Machine-learning estimates, not calculations

β-Si$_{3}$N$_{4}$, complex of sodium substituting for silicon and lithium substituting for silicon ($\mathrm{Na_{Si}}$–$\mathrm{Li_{Si}}$) by ML-DFT-HSE06 (remark: shallow levels aren't counted) → (-3/-2) triple acceptor level above the valence band 3.01 eV
Si2N2O (space group Cmc21), Sr on Si's site next to W on Si's site by estimated DFT-HSE06 (remark: shallow levels aren't counted) → (-3/-2) triple acceptor level above the valence band 6.52 eV